Estimates for ideal, clean interfaces

Compound & Theory & Remark & Result \\
\hline
P63/mmc Os(10-11) on I-42d CaGeN2(110) & ML-estimated r2SCAN+rVV10 & this method failed a lab check: work of separation & separation work 2.64 J m⁻² \\
PbBrF (001) [P4/nmm] with a PtSb (10-10) [P6$_3$/mmc] overlayer & ML-estimated r2SCAN+rVV10 & this method failed a lab check: work of separation & separation work 0.26 J m⁻² \\
P-3m1 Ta2C(0001) on Fm-3m NiO(100) & ML-estimated r2SCAN+rVV10 & this method failed a lab check: work of separation & separation work 1.51 J m⁻² \\
Pt (111)/rhombohedral MoB2-structured MoB$_2$ (10−14) stack & ML-estimated r2SCAN+rVV10 & this method has passed no lab check, and failed one on pairs that react & ideal work of separation (W$_{sep}$) 4.01 J m⁻² \\
Pd(001) on N-ended TaN(0001) (tungsten carbide structure) & ML-estimated r2SCAN+rVV10 & this method has passed no lab check, and failed one on pairs that react & ideal work of separation (W$_{sep}$) 2.58 J m⁻² \\
C2/c MgGeO3(11-1) on P-3m1 SnSe2(0001) & ML-estimated r2SCAN+rVV10 & - & separation work 0.36 J m⁻² \\
P63/mmc Be(0001) on C2/m NbSb2(20-1) & ML-estimated r2SCAN+rVV10 & - & separation work 1.45 J m⁻² \\
Fm-3m ThSe(100) on P63/mmc LaSeF(0001) & ML-estimated r2SCAN+rVV10 & this method failed a lab check: work of separation & separation work 0.94 J m⁻² \\
MgBr$_2$ (0001) [P-3m1] with a ScSe (100) [Fm-3m] overlayer & ML-estimated r2SCAN+rVV10 & this method failed a lab check: work of separation & separation work 0.28 J m⁻² \\
Fe$_2$B (001) [I4/mcm] with a Nb$_3$Si (100) [P4$_2$/n] overlayer & ML-estimated r2SCAN+rVV10 & - & separation work 4.57 J m⁻² \\
RbLaSe$_2$ (0001) [R-3m] with a CdBr$_2$ (0001) [P6$_3$mc] [4H polytype] overlayer & ML-estimated r2SCAN+rVV10 & - & separation work 0.17 J m⁻² \\
AgCl (110) [Fm-3m] with an As (0001) [R-3m] overlayer & ML-estimated r2SCAN+rVV10 & this method failed a lab check: work of separation & separation work 0.57 J m⁻² \\
Ibam Ti6Ge5(010) on Im-3m K(100) & ML-estimated r2SCAN+rVV10 & - & separation work 1 J m⁻² \\
Ni$_3$Ge (111) [Pm-3m] with a Pb (100) [Fm-3m] overlayer & ML-estimated r2SCAN+rVV10 & - & separation work 1.95 J m⁻² \\
LiGa (111) [Fd-3m] with a LaPb$_3$ (111) [Pm-3m] overlayer & ML-estimated r2SCAN+rVV10 & - & separation work 0.89 J m⁻² \\
MgS (100) [Fm-3m] with a HfRu (100) [Pm-3m] overlayer & ML-estimated r2SCAN+rVV10 & this method failed a lab check: work of separation & separation work 1.77 J m⁻² \\
P4/mbm Mo3B2(110) on I-42d CuInSe2(101) & ML-estimated r2SCAN+rVV10 & this method failed a lab check: work of separation & separation work 2.77 J m⁻² \\
NbGa$_3$ (001) [I4/mmm] with a Pb (110) [Fm-3m] overlayer & ML-estimated r2SCAN+rVV10 & - & separation work 1.6 J m⁻² \\
Cu$_2$SnS$_3$ (010) [Cc] with a Cu$_2$GeS$_3$ (010) [Cc] overlayer & ML-estimated r2SCAN+rVV10 & - & separation work 1.31 J m⁻² \\
TaS$_2$ (0001) [P6$_3$/mmc] with a V$_2$AlC (0001) [P6$_3$/mmc] overlayer & ML-estimated r2SCAN+rVV10 & - & separation work 3.23 J m⁻² \\
KF (100) [Fm-3m] with a TiGe$_2$ (010) [Fddd] overlayer & ML-estimated r2SCAN+rVV10 & this method failed a lab check: work of separation & separation work 0.34 J m⁻² \\
Ba$_2$OTe (001) [P4/nmm] with an Ir$_4$Si$_5$ (001) [P2$_1$/m] overlayer & ML-estimated r2SCAN+rVV10 & this method failed a lab check: work of separation & separation work 0.75 J m⁻² \\
I4/mmm In(110) on R-3c Ni3C(10-14) & ML-estimated r2SCAN+rVV10 & - & separation work 3.09 J m⁻² \\
P-6m2 MoP(0001) on P-3m1 CaMg2N2(0001) & ML-estimated r2SCAN+rVV10 & this method failed a lab check: work of separation & separation work 1.41 J m⁻² \\